The following values are all machine-learning estimates of the named functional's results, rather than calculations or measurements. Some random noise has been added.

The ML-estimated DFT-HSE06 prediction for the trapping energy (energy released when the neutral cluster binds one more neutral interstitial) of a cluster of two Sb substituted next to a vacancy in Si (silicon) with a single sodium interstitial attached is 1.8 eV.
With exchange and correlation described by ML-estimated r²SCAN+rVV10, the relaxed interfacial work of separation for the Zn (0001)/AlF3 (11-20) stack with boron at a dose of 3.6e14 cm^-2 between the layers (remark: this method failed a lab check: a work of adhesion's change between two substrates) is about 0.00 J/m2.
For the Pb (111)/Zr-terminated Zr2SnC (0001) junction incorporating carbon at 0.71 monolayer coverage (remark: this method has passed no lab check, and failed one on pairs that react), the relaxed adhesion energy (work per area to split the interface, minimized over which surface keeps the impurity) expected from ML-estimated r²SCAN+rVV10 is 1.7 J/m2.
For the work of separation of the Co (0001)/Y2SiO5 (-111) junction incorporating 11.9 atoms of carbon per square nanometre (remark: not checked against measurements), ML-estimated DFT-r2SCAN yields about 0.75 J/m2.
ML-estimated DFT-HSE06 puts the pairing energy (neutral pair from neutral constituents, isolated defects minus complex) for the tungsten interstitial adjacent to iron incorporated on the germanium sublattice (W(i)–Fe(Ge)) in zinc blende Si0.5Ge0.5 (atomically ordered alloy) at 2.1 eV.
For the interface between CuAu (101) and SnO2 (101) containing 0.85 ML of carbon (remark: not checked against measurements), the ML-estimated DFT-r2SCAN interfacial work of separation is 0.3 J/m2.
The ML-estimated DFT-r2SCAN data give the dopant segregation energy (positive if the dopant prefers the semiconductor interior to every interface site) for the Ta3Au (relaxed from COD 1510309)/Si (110) interface with the chromium interstitial (remark: an idealized interface) as about -3.2 eV.
Based on ML-estimated DFT-HSE06, the sequential binding energy (energy with which the preformed neutral cluster holds one further neutral interstitial) for one tantalum atom in an interstitial position trapped by a vacancy decorated with two As on adjacent substitutional sites in Ge is estimated at about 2.9 eV.
For reference, the ML-estimated r²SCAN+rVV10 relaxed work of adhesion for the RuAl (110)/SrHfO3 (001) interface after the addition of 6.4e14 atoms/cm² of zirconium (remark: this method failed a lab check: a work of adhesion's change between two substrates) is about 1.8 J/m2.
